Estimates from a network trained on simulations for materials that may not exist (not first-principles results).

Calculations on Ba2CaWN4 (Fddd) with ML-HSE yield a high-frequency dielectric constant ε∞ of 5.2.